Predictions of a model fitted to DFT for possibly hypothetical materials:

formula; functional; remark; valence offset (film less substrate) [eV]
MgBe₂N₂ (0001) [P-3m1] covered by CrSi₂ (10-10) [P6₂22]; ML-r²SCAN+rVV10 with HSE06 band edges; -; 2.11
C (100) [Fd-3m] covered by Ag₂SiO₃ (001) [P2₁2₁2₁]; ML-r²SCAN+rVV10 with HSE06 band edges; -; -0.17
WS₂ (0001) [P6₃/mmc] covered by BiOF (001) [P4/nmm]; ML-r²SCAN+rVV10 with HSE06 band edges; -; -2.11
BaAgP (10-10) [P6₃/mmc] covered by BaZrO₃ (110) [Pm-3m]; ML-r²SCAN+rVV10 with HSE06 band edges; -; -3.65
Fd-3m MgAl2O4(100) on F-43m AlAs(110); ML-r²SCAN+rVV10 with HSE06 band edges; -; -3.85
Al₂O₃ (0001) [R-3c] covered by SrS (100) [Fm-3m], fit 2; ML-r²SCAN+rVV10 with HSE06 band edges; -; 2.29
CuCrO₂ (01-12) [R-3m] covered by HfZrO₄ (001) [P-1] [baddeleyite (001)]; ML-r²SCAN+rVV10 with HSE06 band edges; -; -2.10
PrSF (001) [P4/nmm] covered by SrHCl (001) [P4/nmm], fit 2; ML-r²SCAN+rVV10 with HSE06 band edges; 4f levels left out; -0.37
K₂HgO₂ (001) [I4/mmm] covered by CaCO₃ (10-14) [R-3c]; ML-r²SCAN+rVV10 with HSE06 band edges; -; -1.87
Ba₃Nb₂O₈ (01-12) [R-3m] covered by GaN (11-20) [P6₃mc], fit 2; ML-r²SCAN+rVV10 with HSE06 band edges; -; 1.64
SnO₂ (101) [P4₂/mnm] covered by BiInO₃ (110) [Pna2₁]; ML-r²SCAN+rVV10 with HSE06 band edges; -; 1.12
MoTe₂ (0001) [P6₃/mmc] covered by BaWO₄ (001) [I4₁/a], fit 2; ML-r²SCAN+rVV10 with HSE06 band edges; -; -2.91
SiO₂ (001) [P4₁2₁2] covered by CuAlSe₂ (101) [I-42d]; ML-r²SCAN+rVV10 with HSE06 band edges; -; 3.65
Ge (100) [Fd-3m] covered by AlInP₂ (001) [P-4m2] [zincblende (100)]; ML-r²SCAN+rVV10 with HSE06 band edges; -; -1.26
Cmcm Ta3N5(001) on Pnma MgB4(001); ML-r²SCAN+rVV10 with HSE06 band edges; -; -2.34
HfZrO₄ (102) [P2₁] [ferroelectric hafnia (210)] covered by Sr₂GeSe₄ (100) [Ama2], fit 3; ML-r²SCAN+rVV10 with HSE06 band edges; -; 1.74